Estimates from a network trained on simulations for real and hypothetical materials

crystal; space group; theory; transverse sound speed [km/s]
GaRh4Sb2Zn; P-6, no. 174; ML-r2SCAN+rVV10; 2.40